Surrogate-model predictions

monoclinic HfO2, Cd_Hf-Mo_Hf complex | ML-HSE06 | complex binding energy, Cd_Hf(-2) + Mo_Hf(+1) → Cd_Hf–Mo_Hf(-1) 0.66 eV